Predictions of a model fitted to DFT for real and hypothetical materials

Task: estimate the ML-r2SCAN+rVV10 result for In-Sn-Ge-O glass (cation ratio In:Sn:Ge = 75:18:7) (remark: a learned potential made the glass).
Answer: ΔE_f -1.77 eV/atom

Q: What does ML-r2SCAN+rVV10 give for Hf-La-Te-O glass (cation ratio Hf:La:Te = 94:3:3) (remark: a learned potential made the glass)?
A: The ΔE_f is -3.68 eV/atom.

Q: What does ML-r2SCAN+rVV10 give for amorphous Sb24S52Se24 (remark: a learned potential made the glass)?
A: The ΔE_f is -0.04 eV/atom.

Task: estimate the ML-r2SCAN+rVV10 result for Si-Ga-In-O glass (cation ratio Si:Ga:In = 47:30:23) (remark: a learned potential made the glass).
Answer: ΔE_f -2.40 eV/atom

Q: What does ML-r2SCAN+rVV10 give for Al-Ti-Nb-O glass (cation ratio Al:Ti:Nb = 56:26:18) (remark: a learned potential made the glass)?
A: The ΔE_f is -3.16 eV/atom.

Task: estimate the ML-r2SCAN+rVV10 result for Al-Nb-O glass (cation ratio Al:Nb = 57:43) (remark: a learned potential made the glass).
Answer: ΔE_f -3.03 eV/atom

Task: estimate the ML-r2SCAN+rVV10 result for amorphous Ga19Si18Ge6Se57 (remark: a learned potential made the glass).
Answer: ΔE_f -0.40 eV/atom

Q: What does ML-r2SCAN+rVV10 give for La-Si-Hf-O glass (cation ratio La:Si:Hf = 56:26:18) (remark: a learned potential made the glass)?
A: The ΔE_f is -3.60 eV/atom.